Estimates, from a fitted model

Columns: ML-estimated Poisson's ratio; ML-estimated thermal conductivity λ [W m⁻¹ K⁻¹]; ML-estimated volume per atom V₀ [Å³ per atom]
Ni6CoAl2 0.30, 32.5, 11.40
Ho9Al3MoO21 0.28, 2.47, 13.14
La8Er5Ta3O27 0.27, 1.28, 14.45
CeSnBO5 (P31) 0.31, 3.26, 12.31
K4ZrGe4As 0.25, 1.23, 28.7
Xe0.2Cs0.8 0.33, 5.3, 90.9
Al11Te6Si6 0.28, 12.0, 26.0
FeMg 0.27, 24.6, 16.09
FeCoPd 0.33, 72, 12.83
InFe 0.29, 9.9, 17.48
NbTaMo 0.36, 60, 17.21
Cu6Bi5 (C2/c) 0.34, 19.0, 20.9
CrCoPt 0.27, 21.6, 13.02
Ti2SnC0.44N0.56 0.25, 22.5, 14.50
Co1.77Al1.23O4 0.31, 9.9, 9.49
Al0.8Co6.32W0.748Gd0.132 0.30, 15.8, 11.86
CaGd2Ge2 0.22, 2.21, 25.6
TiBMo 0.22, 47.5, 12.18
La2ICO3 0.29, 2.17, 19.80
Eu2Sn2S7 0.28, 1.25, 23.1
Co2NiSi2 0.30, 23.8, 11.44